Values estimated by a neural network for known or invented materials (not first-principles results):

Compound	Symmetry	Case	Theory	Result
MgNiO$_{2}$	Imma, No. 74	-	ML-r2SCAN+U	separation between the lowest conduction band and the next one of the same spin 0.07 eV
Tl$_{2}$NaCrF$_{6}$	I4/mmm, No. 139	-	ML-r2SCAN+U shifted to the HSE06 gap	optical absorption edge at 10 μm⁻¹ (direct transitions only) 6.79 eV
Sc$_{5}$Mn$_{4}$Nb	P4/mmm, No. 123	-	ML-DFT-r2SCAN	imaginary part of the interband dielectric function at 3 eV 11.0
ordered Ga$_{0.75}$Al$_{0.25}$P	I$\bar{4}$2m, No. 121	interstitial H atom	ML-r2SCAN, against HSE06's band edges	depth of the deepest CTL from the closest band edge 1.02 eV
NaLa(SeO$_{4}$)$_{2}$	P$\bar{1}$, No. 2	-	ML-DFT-r2SCAN	heat capacity per unit mass at constant volume and 298 K 0.502 J/(g K)
NiSnF$_{6}$	R$\bar{3}$, No. 148	calculated at 300 K	ML-DFT-r2SCAN	median τ of heat-carrying phonons 8.5 ps
Ir$_{5}$Mg	P4/mmm, No. 123	-	ML-DFT-r2SCAN	D(E$_{F}$) 0.89 per eV per atom
Ti3SiN4	Pm-3m	-	ML-DFT-r2SCAN	dip reflectance 27.3 %
GdZrCu$_{6}$As$_{3}$	P4$_{2}$/mmc, No. 131	-	ML-DFT-PBEsol	modulus of elasticity 129 GPa
Ca$_{3}$In$_{2}$O$_{6}$	I4/mmm, No. 139	-	ML-DFT-r2SCAN	m* of holes parallel to the (001) plane 0.81 mₑ
Zn$_{7}$NiTe$_{4}$Se$_{4}$	R3m, No. 160	-	ML-r2SCAN+rVV10	K 58 GPa
ordered Cs$_{4.5}$Na$_{7.5}$MnAl$_{9}$H$_{5}$	P2$_{1}$/m, No. 11	-	ML-DFT-r2SCAN	binding energy per atom relative to free atoms (SOC included) 2.33 eV per atom